Task: estimate the ML-r²SCAN+rVV10 with HSE06 band edges result for single-layer Bi2Te3 supported on Mo(110) (remark: this method failed a lab check).
Answer: electron injection barrier -0.7 eV

Task: estimate the ML-r²SCAN+rVV10 with HSE06 band edges result for single-layer MoTe2 supported on Ni(100) (remark: this method failed a lab check).
Answer: electron injection barrier 0.7 eV

Q: What does ML-r²SCAN+rVV10 with HSE06 band edges give for single-layer GaSe supported on NiSi2(110) (remark: this method failed a lab check)?
A: The electron injection barrier is 1.3 eV.

Q: What does ML-r²SCAN+rVV10 with HSE06 band edges give for monolayer TiS3 on NiSi2(111) (remark: this method failed a lab check)?
A: The electron injection barrier is 0.2 eV.

Task: estimate the ML-r²SCAN+rVV10 with HSE06 band edges result for single-layer MoS2 supported on ZrSiTe (remark: this method failed a lab check).
Answer: electron injection barrier 0.8 eV

Task: estimate the ML-r²SCAN+rVV10 with HSE06 band edges result for single-layer MoSSe (S side down) supported on Mg(10-10) (remark: this method failed a lab check).
Answer: electron injection barrier 0.3 eV

Task: estimate the ML-r²SCAN+rVV10 with HSE06 band edges result for single-layer WSe2 supported on NiTe2 (remark: this method failed a lab check).
Answer: electron injection barrier 1.1 eV

Task: estimate the ML-r²SCAN+rVV10 with HSE06 band edges result for single-layer SnSe supported on PtTe (remark: this method failed a lab check).
Answer: electron injection barrier 1.2 eV

Task: estimate the ML-r²SCAN+rVV10 with HSE06 band edges result for single-layer MoSe2 supported on ZrTe2 (remark: this method failed a lab check).
Answer: electron injection barrier 1.2 eV

Task: estimate the ML-r²SCAN+rVV10 with HSE06 band edges result for single-layer MoSe2 supported on Ag(100) (remark: this method failed a lab check).
Answer: electron injection barrier 0.5 eV

Q: What does ML-r²SCAN+rVV10 with HSE06 band edges give for single-layer InSe supported on Cu(110) (remark: this method failed a lab check)?
A: The electron injection barrier is 0.2 eV.

Task: estimate the ML-r²SCAN+rVV10 with HSE06 band edges result for single-layer WSSe (Se side down) supported on TiTe2 (remark: this method failed a lab check).
Answer: electron injection barrier 1.6 eV

Task: estimate the ML-r²SCAN+rVV10 with HSE06 band edges result for single-layer TiS3 supported on In(001) (remark: this method failed a lab check).
Answer: electron injection barrier 0.2 eV

Task: estimate the ML-r²SCAN+rVV10 with HSE06 band edges result for single-layer SnSe2 supported on Cu(111) (remark: this method failed a lab check).
Answer: electron injection barrier 0.0 eV

Task: estimate the ML-r²SCAN+rVV10 with HSE06 band edges result for single-layer BiOCl supported on V(110) (remark: this method failed a lab check).
Answer: electron injection barrier -0.1 eV

Task: estimate the ML-r²SCAN+rVV10 with HSE06 band edges result for monolayer SnO on Sn(100) (remark: this method failed a lab check).
Answer: electron injection barrier 1.8 eV